Estimated by a model fitted to DFT

| crystal | space group | system | theory | result |
|---|---|---|---|---|
| SiGe, ordered as zinc blende (the real alloy is random) | - | single Mg atom replacing Ge adjacent to one F atom in an interstitial position | ML-HSE06 | binding energy of the +1 complex 1.58 eV |
| quartz-type GeO2 | - | complex of Mo in place of one Ge atom and interstitial Co | ML-HSE06 | energy lowering upon pairing, Mo_Ge(+2) + Co_i(+1) → Mo_Ge–Co_i(+3) -1.26 eV |
| diamond-cubic Ge | - | one Co atom in an interstitial position in the first coordination shell of As occupying one Ge site | surrogate HSE06 | binding energy in the neutral charge state -0.08 eV |
| Cu2O | Pn-3m | H at an interstitial site next to a single C interstitial | estimated HSE06 | binding energy with the Fermi level at the valence band's top 0.79 eV |
| bulk 2H-MoS2 | - | N_i-O_i pair | surrogate HSE06 | binding energy (positive if they attract) (between neutral defects) 0.58 eV |
| cubic BN | - | substitutional Si on the B sublattice beside Hf replacing a B atom | ML-HSE06 | charge-neutral pair binding energy 1.8 eV |
| silicon | - | first-neighbour pair formed by Pt substituting for Si and interstitial Cu | surrogate HSE06 | binding energy (positive if they attract) (Pt_Si(-1) + Cu_i(+1) → Pt_Si–Cu_i(0)) 0.85 eV |
| baddeleyite (ZrO2) | - | substitutional Hf on the Zr site next to one C atom in place of a host Zr atom | ML-estimated HSE06 | neutral complex dissociation energy 0.09 eV |
| zincite (ZnO) | - | nearest-neighbor pair of an extra, interstitial iron atom and a fluorine atom occupying an oxygen site | estimated HSE06 | binding energy (attraction positive) for F_O(+1) + Fe_i(+1) → F_O–Fe_i(+2) -0.57 eV |
| 2H-WS2 | P63/mmc | Zn on W's site next to a vacancy of S | ML-HSE06 | binding energy (positive if they attract) (Zn_W(0) + v_S(0) → Zn_W–v_S(0)) 1.31 eV |
| wurtzite BeO | P63mc | complex of a Ti atom occupying a Be site and a H_i interstitial | estimated HSE06 | energy gain upon Ti_Be(0) + H_i(-1) → Ti_Be–H_i(-1) 1.08 eV |
| alpha-quartz SiO2 | - | S substituting for O next to the F-on-O substitution | surrogate HSE06 | binding energy (positive if they attract) (Fermi level at mid-gap) 0.59 eV |
| wurtzite GaN | - | Ni at an interstitial site and C on the N sublattice side by side | ML-HSE06 | charge-neutral pair binding energy 2.12 eV |
| wurtzite AlN | - | nearest-neighbor pair of a vacancy on the Al site and substitutional Mn on the Al sublattice | ML-predicted HSE06 | energy gain upon Mn_Al(+1) + v_Al(0) → Mn_Al–v_Al(+1) 0.84 eV |
| anatase TiO2 | - | 1NN complex of P on the Ti sublattice with W substituting for Ti | surrogate HSE06 | energy lowering upon pairing, P_Ti(+1) + W_Ti(+2) → P_Ti–W_Ti(+3) 0.18 eV |
| tetragonal SnO | - | nearest-neighbour configuration of substitutional Y on the Sn site and La occupying one Sn site | surrogate HSE06 | binding energy evaluated at the conduction band's bottom 0.3 eV |